compound	space group	theory	hole mass [m_e]
Ca4HfTi3O12	I4/mmm	ML-DFT-r2SCAN	2.18
K2NbO2(AsO4)	P21/c	ML-DFT-r2SCAN	16.9